According to ML-r²SCAN+rVV10, K5HO2Cl2 in Cmmm has a mean electron effective mass of 0.5 m_e.
At the ML-r2SCAN meta-GGA level, Zr4Ru(310) in I4/m shows an adsorption energy of H2O by r2SCAN of -1.1 eV.
According to ML-HSE06 + SOC, Al0.9375Ga0.0625N/In0.0625Al0.3125Ga0.625N on ZnO(0001) (remark: this method failed a lab check) has an electron barrier from the first layer into the second of -1.0 eV.
According to ML-r²SCAN+rVV10, trigonal Ag2F(01-11)/orthorhombic Ba3P4(100) (remark: this method failed a lab check) has a work of separation of 1.4 J/m².
According to ML-r²SCAN+rVV10, In3RbTe4 in P-1 has a bulk modulus of 18 GPa.
At the ML-r2SCAN meta-GGA level, PtSSe in P21/c (at 300 kelvin) shows an isotopically pure lattice thermal conductivity of 35 W/(m K).
At the ML-r2SCAN meta-GGA level, Pd2YMg in Amm2 shows a plasma frequency of 4.8 eV.
At the ML-HSE06 + SOC level, InAs0.9375Sb0.0625/In0.25Al0.25Ga0.5Sb on AlSb(001) (remark: this method failed a lab check) shows a hole barrier from the first layer into the second of -0.4 eV.
According to ML-r2SCAN meta-GGA, Y11In6Fe14Si2 in P4/mmm has a plasma frequency of 2.0 eV.
At the ML-r²SCAN+rVV10 with HSE06 band edges level, I-4 ZnGa2Te4(100) on I4/mmm Ba2ZrO4(001) shows a valence offset (film less substrate) of -0.2 eV.
According to ML-r2SCAN meta-GGA, Ag4RuSc5(110) in P4/mmm has a work function of 3.7 eV.
According to an ML model of a dielectric-dependent hybrid + SOC, a La0.5Bi0.5LuO3/KNb0.75Sb0.25O3 heterostructure, coherently strained to (001)-oriented SrZr0.5Sn0.5O3 (remark: this method failed a lab check) has an electron barrier from the first layer into the second of -1.9 eV.
At the ML-r²SCANh level, a neutral N vacancy (VN) in CrN in Fm-3m (N-rich growth conditions) shows a formation energy of 2.3 eV.
According to ML-r²SCAN with HSE06 band edges, the HfPd3/6H-SiC(0001) interface (remark: this method failed a lab check) has an electron barrier of 1.3 eV.
According to ML-r²SCAN with HSE06 band edges, the Sc3CoC4/Si(100) interface, with segregated As (remark: this method failed a lab check) has an electron barrier of 0.2 eV.
According to ML-r2SCAN meta-GGA, Ag2Mg4LaSr2Na in Cmmm has a predicted band gap of 0.0 eV.
At the ML-r²SCAN on a learned potential's paths level, Ge migration by the vacancy mechanism in VGe in P2/m (path: the easiest) shows a migration barrier of 0.5 eV.
According to ML-r²SCAN+rVV10 with HSE06 band edges, a tetragonal ScPO4(110)/cubic Cu3TaS4(110) heterostructure has a valence offset (film less substrate) of -3.6 eV.
At the ML-r²SCAN+rVV10 with HSE06 band edges level, a monoclinic LaTaO4(001)/hexagonal WS2(0001) heterostructure shows a valence offset (film less substrate) of -1.4 eV.
According to ML-r2SCAN meta-GGA, Zn4AlScO7 in P-1 has a mean electron effective mass of 0.3 m_e.
According to an ML model of the study of adsorption in HSE06+D4 (starting from r²SCAN's structures), Ba4Sb8PtAu3(001) in I4/mcm has an adsorption energy of OH by HSE06+D4 of -0.6 eV.
At the ML-r²SCAN+rVV10 level, Al8Si3C9 in R-3 shows a bulk modulus of 180 GPa.
According to ML-r²SCAN+rVV10, melt-quenched amorphous gallium silicon zirconium oxide (Si/(Ga+Si+Zr) = 0.24, Zr/(Ga+Si+Zr) = 0.19) (remark: a learned potential made the glass) has a density of 4.4 g/cm³.
According to ML-r²SCAN with HSE06 band edges, an interstitial H atom (H_i) in CaSiB2O6 in R-3 (at the chemical potential limit most favorable to the defect) (remark: further charges may be stable) has a formation energy with Fermi level in mid gap of 2.1 eV.